Estimates, from a fitted model

For each compound: ML-estimated energy gap [eV]; ML-estimated bulk modulus K [GPa]; ML-estimated elastic modulus [GPa]; ML-estimated ΔH_f [eV/atom]; ML-estimated dielectric constant
K2OsO3 (C2/m) | 0.42 51 62 -1.49 12.8
Sr3I3ClO10 | 4.03 43.1 54 -1.61 8.8
SrGdAgO3 | 3.48 96 102 -2.64 14.8
AgGa0.86In0.14O2 | 2.57 158 120 -1.43 10.8
Sn0.997Se0.98Br0.02 | 0.91 32.9 45.1 -0.44 36.8
Ba2InTaTe6 | 0.54 31.6 37.0 -1.03 21.2
Sr10Fe10Se23S | 0.62 41.6 47.7 -1.25 16.5
SrCo(SiO3)2 | 3.89 105 143 -2.90 8.3
AgCd2InSe4 | 1.14 47.6 40.4 -0.58 9.9
CaAl2Te4 | 2.08 28.2 40.5 -0.95 13.2
Na2ZrN2 (C2/m) | 2.35 90 152 -1.01 21.5
Nb2Tl3.2Na0.8S11 | 1.75 23.9 31.1 -0.64 15.6
Ca2ZnOsN6 | 1.30 112 130 -0.35 15.4
Cs4CdO3 | 2.48 25.8 24.5 -1.31 11.3
Li2BeGeS4 | 3.49 51 63 -1.10 7.5
Mn0.5Ni2.5TeO6 | 2.37 175 194 -1.41 11.0